# Output of a DFT surrogate for possibly hypothetical materials (not first-principles results)

a-Al2O3-ZrO2-B2O3 (molar ratio 37.8:42.5:19.7) | ML-r2SCAN meta-GGA (remark: a learned potential made the glass) | static k value 11